Properties predicted by machine learning for known or invented materials (not calculations).

| formula | symmetry | system | functional | remark | result |
|---|---|---|---|---|---|
| Ho6ZrNbRu4Rh4 | P2 | - | ML-DFT (r2SCAN) | - | ħω_p 3.88 eV |
| TlInBr$_{4}$ | C2/m | - | ML-r2SCAN+rVV10 | - | estimated E$_{g}$ 2.53 eV |
| β-(Al$_{x}$Ga$_{1-x}$)$_{2}$O$_{3}$ (x = 0.625)/β-(Al$_{x}$Ga$_{1-x}$)$_{2}$O$_{3}$ (x = 0.75) heterojunction, (010) orientation, at the in-plane lattice constant of β-Ga$_{2}$O$_{3}$ | - | - | an ML model of a dielectric-dependent hybrid with spin–orbit coupling | this method failed a lab check | conduction band offset ΔE$_{c}$ (positive if lower in β-Al$_{1.25}$Ga$_{0.75}$O$_{3}$) 0.18 eV |
| O impurity in HCP Co at T = 900 K | - | - | ML-DFT (r2SCAN) | - | ΔG$_{seg}$ (bulk → GB) -0.84 eV |
| amorphous As21Te79 | - | - | ML-r2SCAN+D3 | a learned potential made the glass | estimated E$_{g}$ excluding tail states 0.89 eV |
| Ca$_{2}$SnO$_{4}$(101)/La$_{2}$SiO$_{5}$(10-1) | - | - | ML-r2SCAN+rVV10 | this method failed a lab check | work of interfacial separation 1.27 J/m^2 |
| ScO$_{2}$ | Cc | - | ML-r2SCAN+U | - | hole eff. mass 2.98 m₀ |
| La3YO6 | R-3 | (11-20) surface, from the bulk band edges | ML-hybrid DFT (HSE06) | - | ionisation energy 4.89 eV |